# Neural-network predictions for real and hypothetical materials (not calculations)

1. orthorhombic PdV3N (space group No. 63): ML-DFT-PBEsol bulk modulus 229 GPa
2. amorphous Si0.56Al0.32Sc0.12O1.78: ML-hybrid DFT (HSE06) (remark: a learned potential made the glass) estimated gap with tail states 5.65 eV
3. monoclinic ScVO8Se2 (space group No. 14), substitutional Zn impurity at the Sc site: ML-hybrid DFT (HSE06) (remark: further charges may be stable) transition level above valence band (0/-1) 0.70 eV
4. orthorhombic Fe6Sr5O14 (space group No. 36): an ML model of an optimally tuned hybrid estimated band gap 4.19 eV
5. InP–In0.8125Al0.1875As0.125P0.5625Sb0.3125 heterointerface on a (001) InAs substrate: ML-HSE06 + SOC (remark: this method failed a lab check) electron barrier from the first layer into the second 0.14 eV
6. Ag (100)/hexagonal MoTe2 (0001) stack: ML-r²SCAN+rVV10 with HSE06 band edges (remark: this method failed a lab check) electron barrier 0.30 eV
7. TiN (001)/Pb-terminated PbTiO3 (100) stack: ML-r²SCAN+rVV10 (remark: this method failed a lab check) work of separation 0.75 J/m²
8. Pt3Sn(111) on BaWO4(101) (scheelite structure): ML-r²SCAN+rVV10 (remark: this method failed a lab check) work of separation 0.59 J/m²
9. Tl (10-10)/WSSe monolayer (Se side down) contact: ML-r²SCAN+rVV10 unrelaxed work of separation 0.37 J/m²
10. rhombohedral MoSeS (space group No. 160), substitutional F impurity at the S site, in the growth that favours it most: ML-r²SCAN+rVV10 with HSE06 band edges (remark: further charges may be stable) formation energy with Fermi level in mid gap 1.46 eV
11. trigonal GeO2 (10-10)/AlAs (110) heterostructure: ML-r²SCAN+rVV10 with HSE06 band edges valence offset (film less substrate) -3.03 eV
12. tetragonal Ga4CdAs4S (space group No. 82): ML-DFT (r2SCAN) mean lattice thermal conductivity with one isotope of each element at 300 K by the Boltzmann equation in r2SCAN 11.5 W/(m K)
13. MgGeN2 (010)/SrCaGe (001) heterostructure, lattice match 2: ML-r²SCAN+rVV10 with HSE06 band edges valence offset (film less substrate) -2.47 eV
14. Ba0.5Pb0.5Zr0.5Sn0.5O3–LaLuO3 heterointerface on a (001) LaAl0.75Ga0.25O3 substrate: an ML model of a dielectric-dependent hybrid + SOC (remark: this method failed a lab check) hole barrier from the first layer into the second -0.24 eV
15. monoclinic N6W3Fe2Re6Zn (space group No. 5): ML-DFT (r2SCAN) shear modulus 156 GPa
16. Ba3SbN (space group Cmcm), (312) surface: ML-DFT (r2SCAN) surface energy 0.42 J/m2